Estimates for ideal, clean interfaces

{"formula": "hexagonal perovskite Ba5Nb4O15(0001)/hexagonal K3As(10-10) interface", "xc": "surrogate r²SCAN+rVV10", "work of separation [J/m²]": 0.84}